These calculated values have been blurred a little, so none is exact.

The approximate HSE value of the binding energy Eb for EF = Ev + Eg/2 (positive means attraction) for the F-La pair (F(O)–La(Zr)) in monoclinic ordered Hf0.5Zr0.5O2 (Pc, modeled as an ordered alloy) is 0.3 eV.
For the P-Sn pair (P(N)–Sn(Ga)) in wurtzite GaN, approximate r²SCAN gives the binding energy Eb for P(N) (q = 0) + Sn(Ga) (q = +1) -> (P(N)-Sn(Ga)) (q = +1) (positive means attraction) as about -0.46 eV.
Modelling the N-F pair (N(O)–F(i)) in bixbyite In2O3 (remark: N_O–F_i(+4) can rearrange into a lower defect; N_O–F_i(+4) may not be converged; N_O–F_i can rearrange into a lower defect; N_O(+5) may not be converged; F_i(+1) can rearrange into a lower defect; F_i can rearrange into a lower defect) with approximate HSE, one finds that the binding energy Eb for Fermi level at the host's own trapped hole's level (positive means attraction) is 0.39 eV.
For the F-vacancy pair (F(O)–V(Si)) in quartz (SiO2) (P3_221) (remark: v_Si(-3) may not be converged), approximate r²SCAN gives the binding energy Eb for F(O) (q = +1) + V(Si) (q = -3) -> (F(O)-V(Si)) (q = -2) (positive means attraction) as about 5.87 eV.
Modelling the Mg-Cu pair (Mg(Si)–Cu(i)) in quartz (SiO2) (P3_221) (remark: the host may rearrange around Mg_Si–Cu_i(-3); Mg_Si–Cu_i(-3) may not be converged; Mg_Si–Cu_i can rearrange into a lower defect; the host may rearrange around Cu_i(-1)) with approximate r²SCAN, one finds that the binding energy Eb for Mg(Si) (q = -2) + Cu(i) (q = -1) -> (Mg(Si)-Cu(i)) (q = -3) (positive means attraction) is about -0.57 eV.
Approximate HSE binding energy Eb for As(Si) (q = +1) + Mg(Si) (q = -1) -> (As(Si)-Mg(Si)) (q = 0) (positive means attraction) for As on Si's site next to Mg on Si's site in alpha-quartz SiO2 (P3221): about 1.6 eV.
In the case of a substitutional As impurity at the Si site next to a substitutional vanadium impurity at the Si site in 4H-SiC (P6_3mc), the binding energy Eb for As(Si) (q = +1) + vanadium(Si) (q = 0) -> (As(Si)-vanadium(Si)) (q = +1) (positive means attraction) from approximate r²SCAN is 0.23 eV.
Checked the approximate HSE binding energy Eb for n-type limit, EF = Ec (positive means attraction) for the vacancy-H pair (V(B)–H(i)) in zinc blende BN (remark: v_B(-3) may not be converged) and got about 3.82 eV.
The approximate PBE0 prediction for the binding energy Eb for W(Hf) (q = 0) + V(O) (q = +1) -> (W(Hf)-V(O)) (q = +1) (positive means attraction) of the W-vacancy pair (W(Hf)–V(O)) in monoclinic ordered Hf0.5Zr0.5O2 (Pc, modeled as an ordered alloy) is 1.0 eV.
For the Li-O pair (Li(i)–O(i)) in diamond cubic Si (Fd-3m), approximate HSE gives the binding energy Eb for EF = Ev + Eg/2 (positive means attraction) as 0.26 eV.
In the case of the C-W pair (C(O)–W(Hf)) in monoclinic HfO2 (P2_1/c) (remark: C_O–W_Hf can rearrange into a lower defect), the binding energy Eb for C(O) (q = -2) + W(Hf) (q = -1) -> (C(O)-W(Hf)) (q = -3) (positive means attraction) from approximate PBE0 is about -0.04 eV.
As for the Mg-vacancy pair (Mg(Al)–V(Al)) in rhombohedral LaAlO3 (R-3c) (remark: the host may rearrange around Mg_Al–v_Al(+2); the host may rearrange around v_Al(+2); a lower state of v_Al(+2) may be missing), the binding energy Eb for Mg(Al) (q = 0) + V(Al) (q = +2) -> (Mg(Al)-V(Al)) (q = +2) (positive means attraction) with approximate PBE0 comes out at about 0.85 eV.
For the binding energy Eb for Sc(Hf) (q = -1) + Si(Hf) (q = +1) -> (Sc(Hf)-Si(Hf)) (q = 0) (positive means attraction) for Sc on Hf's site next to Si on Hf's site in monoclinic HfO2 (P21/c), the approximate PBE0 value is 0.77 eV.
Q: What is the approximate r²SCAN binding energy Eb for F(O) (q = +1) + O(i) (q = -2) -> (F(O)-O(i)) (q = -1) (positive means attraction) for the F-O pair (F(O)–O(i)) in cubic Y2O3 (Ia-3) (remark: F_O–O_i(-1) has rearranged away from the named sites)? A: about 1.54 eV.
Within the approximate HSE approximation, the binding energy Eb for Fermi level at the host's own trapped hole's level (positive means attraction) for Ca on Hf's site next to W on Hf's site in monoclinic HfO2 (P21/c) (remark: the host may rearrange around Ca_Hf–W_Hf(+3); the host may rearrange around Ca_Hf(0)) takes the value 0.19 eV.
